Learned estimates of DFT results for real and hypothetical materials

Ag6BiSbS6 (R3c) by ML-HSEsol -> static permittivity 13.5
tetragonal Al3As2CuTe2 (P-4m2) by ML-r²SCAN -> electronic permittivity 8.5